{"compound": "a-(SnO2)0.8(Nb2O5)0.053(ZrO2)0.074(WO3)0.074", "method": "ML-r2SCAN+rVV10", "remark": "a learned potential made the glass", "gravimetric density [g/cm^3]": 6.29}
{"compound": "Sc49Ni36Ti15 metallic glass (at.%)", "method": "ML-r²SCAN", "remark": "a learned potential made the glass", "gravimetric density [g/cm^3]": 4.84}
{"compound": "amorphous Ti58Ca42 oxide", "method": "ML-r2SCAN+rVV10", "remark": "a learned potential made the glass", "gravimetric density [g/cm^3]": 3.54}
{"compound": "amorphous Ti49Ta27La24 oxide", "method": "ML-r2SCAN+rVV10", "remark": "a learned potential made the glass", "gravimetric density [g/cm^3]": 5.85}